Neural-network predictions for real and hypothetical materials (not calculations):

We ran ML-r2SCAN+rVV10 on Fm-3m platinum(110) deposited on P6<sub>3</sub>/mmc Ti<sub>2</sub>AlC(0001) (remark: this method failed a lab check) and found that its ideal work of separation (W<sub>sep</sub>) is 6.3 J/m^2.
We ran ML-r2SCAN+rVV10 on Im-3m potassium(110) deposited on P-6m2 zirconium monotelluride (11-20) (remark: this method failed a lab check) and found that its ideal work of separation (W<sub>sep</sub>) is 0.7 J/m^2.
We ran ML-r2SCAN+rVV10 on Fm-3m Co<sub>2</sub>MnSi(110) deposited on P4/nmm barium hydride bromide (001) (remark: this method failed a lab check) and found that its ideal work of separation (W<sub>sep</sub>) is 0.5 J/m^2.
When R-3m PdCoO<sub>2</sub>(01-15) deposited on Pbca zinc monoantimonide (001) is calculated with ML-r2SCAN+rVV10 (remark: this method failed a lab check), the ideal work of separation (W<sub>sep</sub>) is 1.9 J/m^2.
We ran ML-r2SCAN+rVV10 on I4/mmm molybdenum disilicide (001) deposited on Im-3m molybdenum(110) (remark: this method failed a lab check) and found that its ideal work of separation (W<sub>sep</sub>) is 4.8 J/m^2.
We ran ML-r2SCAN+rVV10 on Im-3m sodium(110) deposited on P4<sub>2</sub>/mnm iron(II) fluoride (001) (remark: this method failed a lab check) and found that its ideal work of separation (W<sub>sep</sub>) is 1.0 J/m^2.
We ran ML-r2SCAN+rVV10 on Fm-3m aluminum(111) deposited on Pm-3m Ti<sub>3</sub>InN(110) (remark: this method failed a lab check) and found that its ideal work of separation (W<sub>sep</sub>) is 3.5 J/m^2.
When R-3m bismuth selenide (0001) deposited on Fdd2 platinum tetrafluoride (110), fit 3 is calculated with ML-r2SCAN+rVV10 (remark: this method failed a lab check), the ideal work of separation (W<sub>sep</sub>) is 0.5 J/m^2.
We ran ML-r2SCAN+rVV10 on P6<sub>3</sub>/mmc holmium(0001) deposited on I4/mcm cesium azide (101) (remark: this method failed a lab check) and found that its ideal work of separation (W<sub>sep</sub>) is 1.0 J/m^2.
When Pm-3m YZn(111) deposited on P6/mmm titanium diboride (0001), fit 4 is calculated with ML-r2SCAN+rVV10 (remark: this method failed a lab check), the ideal work of separation (W<sub>sep</sub>) is 4.8 J/m^2.
We ran ML-r2SCAN+rVV10 on Pm-3m SrMg(110) deposited on P2<sub>1</sub>/c barium orthotitanate (10-1) (remark: this method failed a lab check) and found that its ideal work of separation (W<sub>sep</sub>) is 1.0 J/m^2.
When P-6m2 LiPd(10-10) on R-3m B6As(01-12) is calculated with ML-r2SCAN+rVV10 (remark: this method failed a lab check), the ideal work of separation (W<sub>sep</sub>) is 3.1 J/m^2.
We ran ML-r2SCAN+rVV10 on R-3m molybdenum diboride (10-14) deposited on Pm-3m Ti<sub>3</sub>InN(111) (remark: this method failed a lab check) and found that its ideal work of separation (W<sub>sep</sub>) is 4.5 J/m^2.
When Pm-3m TiRu(100) deposited on P4/mmm titanium aluminide (110) is calculated with ML-r2SCAN+rVV10 (remark: this method failed a lab check), the ideal work of separation (W<sub>sep</sub>) is 4.9 J/m^2.
When R-3m PtCoO<sub>2</sub>(0001) deposited on P6<sub>3</sub>/mmc molybdenum ditelluride (0001) is calculated with ML-r2SCAN+rVV10 (remark: this method failed a lab check), the ideal work of separation (W<sub>sep</sub>) is 2.2 J/m^2.
We ran ML-r2SCAN+rVV10 on P6<sub>3</sub>/mmc gallium(II) sulfide (0001) deposited on Fm-3m copper(100), fit 4 (remark: this method failed a lab check) and found that its ideal work of separation (W<sub>sep</sub>) is 0.8 J/m^2.